ML-DFT (r2SCAN) gives a neutral Sr vacancy in BaSr2Ti2O7 [R-3] (Sr-rich) a unrelaxed formation energy of 9.9 eV.
ML-DFT (r2SCAN) predicts that a neutral vacant Cu site (Va_Cu) in Cr2CuS4 [Fd-3m] (Cu-rich) has a unrelaxed formation energy of 1.63 eV.
ML-DFT (r2SCAN) gives a neutral vacant Pd site (Va_Pd) in InAu6Pd2 [Fmmm] (Pd-rich) a unrelaxed formation energy of 0.97 eV.
ML-DFT (r2SCAN) predicts that a neutral Ir vacancy in La21Mn8Ir12Hg7 [Fm-3m] (Ir-rich) has a unrelaxed formation energy of 1.75 eV.
ML-r2SCAN+rVV10 predicts that a neutral vacant S site (Va_S) in Ga4Se3S3 [Pmc2_1] (S-rich) has a unrelaxed formation energy of 2.97 eV.
ML-r2SCAN+rVV10 predicts that a neutral vacant Ga site (Va_Ga) in AlGaAs2 [I-42d] (Ga-rich) has a unrelaxed formation energy of 4.38 eV.
ML-DFT (r2SCAN) gives a neutral Ca vacancy in CaAlF5 [Immm] (Ca-rich) a unrelaxed formation energy of 15.5 eV.
ML-r2SCAN+rVV10 predicts that a neutral Sb vacancy in MgGaSbS [R3m] (Sb-rich) has a unrelaxed formation energy of 3.71 eV.
ML-DFT (r2SCAN) gives a neutral Sb vacancy in Cu4SnSb [F-43m] (Sb-rich) a unrelaxed formation energy of 0.78 eV.
ML-DFT (r2SCAN) gives a neutral Fe vacancy in Fe5Ge3B [P63/mcm] (Fe-rich) a unrelaxed formation energy of 0.82 eV.
ML-DFT (r2SCAN) predicts that a neutral vacant Si site (Va_Si) in Be2Ti3Si3 [Cmcm] (Si-rich) has a unrelaxed formation energy of 3.13 eV.
ML-DFT (r2SCAN) gives a neutral vacant Ag site (Va_Ag) in AgMg7Y3 [P6_3/mmc] (Ag-rich) a unrelaxed formation energy of 1.32 eV.
ML-DFT (r2SCAN) predicts that a neutral vacant Ag site (Va_Ag) in AgYS2 [Imma] (Ag-rich) has a unrelaxed formation energy of 0.91 eV.
ML-DFT (r2SCAN) predicts that a neutral vacancy (Va_Ta) in fcc Ta (Ta-rich) has a unrelaxed formation energy of 3.50 eV.
ML-DFT (r2SCAN) gives a neutral vacant Pt site (Va_Pt) in Pt2RhCa2 [Immm] (Pt-rich) a unrelaxed formation energy of 2.51 eV.
ML-DFT (r2SCAN) predicts that a neutral vacant Ag site (Va_Ag) in triclinic Mo2Ag2O7 (Ag-rich) has a unrelaxed formation energy of 1.57 eV.
ML-DFT (r2SCAN) predicts that a neutral vacant Al site (Va_Al) in In7AlCa3SiO13 [P-1] (Al-rich) has a unrelaxed formation energy of 13.1 eV.
ML-DFT (r2SCAN) predicts that a neutral vacant Sc site (Va_Sc) in In4NiSc [Cmcm] (Sc-rich) has a unrelaxed formation energy of 1.72 eV.
ML-r2SCAN+rVV10 gives a neutral vacant Ag site (Va_Ag) in VAgCs2Te4 [Fddd] (Ag-rich) a unrelaxed formation energy of 1.15 eV.
ML-DFT (r2SCAN) predicts that a neutral vacant As site (Va_As) in Ca2As2Se6 [P2_1/c] (As-rich) has a unrelaxed formation energy of 4.10 eV.
ML-DFT (r2SCAN) predicts that a neutral vacant Zn site (Va_Zn) in GaRh5Zn2B2 [R-3m] (Zn-rich) has a unrelaxed formation energy of 2.15 eV.
ML-DFT (r2SCAN) gives a neutral Tl vacancy in Tl5S6 [P-31c] (Tl-rich) a unrelaxed formation energy of 1.79 eV.
ML-DFT (r2SCAN) gives a neutral vacant O site (Va_O) in Sc2O3 [C2/m] (O-rich) a unrelaxed formation energy of 6.8 eV.
ML-r2SCAN+rVV10 predicts that a neutral Sn vacancy in SnS [Pnma] (Sn-rich) has a unrelaxed formation energy of 2.55 eV.